Wherever a method is named below, the value is a machine-learned estimate of what it would give, not a calculation or measurement. Some random noise has been added.

Based on estimated DFT-HSE06, the interstitial-to-cluster binding energy for diamond cubic Si (Fd-3m) containing oxygen at an interstitial site attached to the vacancy-dopant cluster As2V (remark: all defects neutral) is estimated at 2.6 eV.
Within the estimated DFT-HSE06 approximation, the overall binding energy for a single GaN2V defect in Ge (remark: all defects neutral) takes the value 3.93 eV.
In the case of Cr on Si's site next to Sn on Si's site in diamond cubic Si (Fd-3m), the binding energy (positive if they attract) (between neutral defects) from estimated DFT-HSE06 is 0.6 eV.
The pair binding energy for neutral defects (isolated defects minus complex) for Zn on Si's site next to interstitial Ru in zinc-blende SiGe (F-43m, an ordered alloy), according to estimated DFT-HSE06, is 1.64 eV.
The estimated DFT-HSE06 result for the binding energy (positive if they attract) (between neutral defects) of a Pt–Ga defect pair (Pt<sub>Si</sub>–Ga<sub>Si</sub>) in zinc-blende SiGe (F-43m, modeled as an ordered alloy) is 0.39 eV.
For a system consisting of In on Ge's site next to Sr on Ge's site in diamond-cubic Ge (Fd-3m), the estimated DFT-HSE06 binding energy (positive if they attract) (between neutral defects) is about 0.63 eV.
Applied to the Ta-Cl pair (Ta_i–Cl_Ge) in Ge, estimated DFT-HSE06 gives the E_b for neutral defects (isolated defects minus complex) as 1.86 eV.
The neutral-interstitial binding energy that estimated DFT-HSE06 assigns to one silver atom in an interstitial position attached to a complex of one vacancy and three Bi on adjoining lattice sites in diamond cubic Si (Fd-3m) is 1.86 eV.
When a defect pair of substitutional Te and a Nb interstitial (Te_Ge–Nbᵢ) in diamond-cubic germanium (Fd3̄m) is treated with estimated DFT-HSE06, the complex binding energy for neutral defects (positive = bound) is 1.1 eV.
The neutral-interstitial binding energy obtained with estimated DFT-HSE06 for the nitrogen interstitial added to the As3V cluster in diamond cubic Si (Fd-3m, cubic) is 1.59 eV.
We consider the vacancy-centred C4V cluster in diamond cubic Si (Fd-3m) after capturing interstitial ruthenium, for which the estimated DFT-HSE06 incremental binding energy (separate cluster and interstitial minus the combined complex, all neutral) is 1.2 eV.
For a defect pair of a cobalt interstitial defect and sodium on a lattice site in α-germanium, estimated DFT-HSE06 gives the binding energy Eb (neutral defects, energy released on pairing) as about 1.9 eV.
